Estimated by a model fitted to DFT

formula & theory & remark & result \\
\hline
Fm-3m BaO(100) on P63mc PbI2(0001) & ML-estimated r2SCAN+rVV10 & - & separation work 0.25 J m⁻² \\
Cd(0001)/Sr-terminated cubic perovskite-type SrVO3(001) interface & ML-estimated r2SCAN+rVV10 & this method has passed no lab check, and failed one on pairs that react & ideal work of separation (W_sep) 0.69 J m⁻² \\
Pm-3m YbPd(110)/R-3m LiPb(10-11) & ML-estimated r2SCAN+rVV10 & - & separation work 1.48 J m⁻² \\
P63mc AlN(0001)A/R-3m B6P(0001) & ML-estimated r2SCAN+rVV10 & - & separation work 5.23 J m⁻² \\
Pm-3m CoGa(110) on R-3m BaGeF6(11-20) & ML-estimated r2SCAN+rVV10 & this method failed a lab check: work of separation & separation work 0.4 J m⁻² \\
P21/m Ir4Si5(001)/P63/mmc Lu(0001) & ML-estimated r2SCAN+rVV10 & - & separation work 4.23 J m⁻² \\
Pa-3 CuS2(100)/P63mc MoN(10-10) & ML-estimated r2SCAN+rVV10 & - & separation work 1.37 J m⁻² \\
I4/mmm TiAl3(001)/P4/nmm NdOBr(001) & ML-estimated r2SCAN+rVV10 & this method failed a lab check: work of separation & separation work 0.41 J m⁻² \\
Fddd TiSi2(001)/P63/mmc NbSe2(0001) & ML-estimated r2SCAN+rVV10 & - & separation work 1.24 J m⁻² \\
F-43m BeS(111)B on P-3m1 MgBr2(0001) & ML-estimated r2SCAN+rVV10 & - & separation work 0.29 J m⁻² \\
R-3m HgIn(10-14)/Fm-3m SnF3(100) & ML-estimated r2SCAN+rVV10 & this method failed a lab check: work of separation & separation work 0.46 J m⁻² \\
Zn(0001)/B-terminated aluminium diboride-type NbB2(0001) interface & ML-estimated r2SCAN+rVV10 & this method has passed no lab check, and failed one on pairs that react & ideal work of separation (W_sep) 1.76 J m⁻² \\
I4/mcm Ta2Ni(211)/R-3m YOF(0001) & ML-estimated r2SCAN+rVV10 & this method failed a lab check: work of separation & separation work 0.9 J m⁻² \\
Pnnm PtO2(010)/P42/mnm GeO2(110) & ML-estimated r2SCAN+rVV10 & - & separation work 0.36 J m⁻² \\
R-3m PdCoO2(0001) on P3121 GeO2(10-10) & ML-estimated r2SCAN+rVV10 & this method failed a lab check: work of separation & separation work 3.84 J m⁻² \\
P-62m Pt2Ge(10-10)/P-62m Pd2Ge(10-10) & ML-estimated r2SCAN+rVV10 & - & separation work 3.7 J m⁻² \\
Fmmm Cs2P3(111) on P-3m1 SrMg2As2(10-11) & ML-estimated r2SCAN+rVV10 & - & separation work 0.37 J m⁻² \\
P63/mmc AuSn(0001) on Cmcm La3TaO7(110) & ML-estimated r2SCAN+rVV10 & this method failed a lab check: work of separation & separation work 0.99 J m⁻² \\
P-3m1 TiTe2(0001)/Cmcm BaPdS2(010) & ML-estimated r2SCAN+rVV10 & this method failed a lab check: work of separation & separation work 0.42 J m⁻² \\
Pnma Ni2Si(100) on P6/mmm BaAg5(10-10) & ML-estimated r2SCAN+rVV10 & - & separation work 2.37 J m⁻² \\
Fm-3m Au(111)/P21/m In6S7(100) & ML-estimated r2SCAN+rVV10 & this method failed a lab check: work of separation & separation work 1.06 J m⁻² \\
Fm-3m InTe(111)/R-3m MgAl2Se4(0001) & ML-estimated r2SCAN+rVV10 & this method failed a lab check: work of separation & separation work 0.2 J m⁻² \\
RuAl(110)/Ti-terminated 312 MAX-type Ti3AlC2(0001) interface & ML-estimated r2SCAN+rVV10 & this method has passed no lab check, and failed one on pairs that react & ideal work of separation (W_sep) 4.9 J m⁻² \\
Fd-3m SrPd2(110)/Pbca ZnAs(010) & ML-estimated r2SCAN+rVV10 & this method failed a lab check: work of separation & separation work 2.05 J m⁻² \\